# Predictions of a model fitted to DFT (not calculations)

crystal  symmetry  method  cohesive energy with spin-orbit coupling [eV/atom]
Sc5Mg4Sn  P4/mmm  ML-r²SCAN  3.19